Compound & Theory & Remark & Energy of formation [eV atom⁻¹] \\
\hline
38.5Nb$_{2}$O$_{5}$·46.2GeO$_{2}$·15.4La$_{2}$O$_{3}$ glass & ML-r2SCAN+rVV10 & a learned potential made the glass & -2.7 \\
(B$_{2}$O$_{3}$)$_{0.62}$(Y$_{2}$O$_{3}$)$_{0.38}$ glass & ML-r2SCAN+rVV10 & a learned potential made the glass & -3.1 \\
76.5SiO$_{2}$·17.3In$_{2}$O$_{3}$·6.2B$_{2}$O$_{3}$ glass & ML-r2SCAN+rVV10 & a learned potential made the glass & -2.6 \\
Si$_{0.89}$Al$_{0.11}$O$_{0.723}$N$_{0.815}$ glass & ML-r2SCAN+rVV10 & a learned potential made the glass & -1.9 \\
65.8HfO$_{2}$·26.6Al$_{2}$O$_{3}$·7.6ZrO$_{2}$ glass & ML-r2SCAN+rVV10 & a learned potential made the glass & -3.5 \\
Ni$_{78}$Al$_{5}$Si$_{17}$ glass & ML-r2SCAN & a learned potential made the glass & -0.2 \\
33.1Nb$_{2}$O$_{5}$·46.6HfO$_{2}$·17.3La$_{2}$O$_{3}$·3SiO$_{2}$ glass & ML-r2SCAN+rVV10 & a learned potential made the glass & -3.4 \\
amorphous In53Ge26Sn21 oxide & ML-r2SCAN+rVV10 & a learned potential made the glass & -1.8 \\
Cu$_{55}$Mo$_{45}$ glass (mass density 2.110 g cm⁻³) & ML-r2SCAN+rVV10 & a learned potential made the glass & 0.4 \\
71.7Ga$_{2}$O$_{3}$·11.3In$_{2}$O$_{3}$·11.3ZnO·5.7Al$_{2}$O$_{3}$ glass & ML-r2SCAN+rVV10 & a learned potential made the glass & -2.0 \\
50.4In$_{2}$O$_{3}$·14.9Ga$_{2}$O$_{3}$·19.8ZnO·14.9SnO$_{2}$ glass & ML-r2SCAN+rVV10 & a learned potential made the glass & -1.8 \\
85.7Nb$_{2}$O$_{5}$·9.5MgO·4.8Ta$_{2}$O$_{5}$ glass & ML-r2SCAN+rVV10 & a learned potential made the glass & -2.9 \\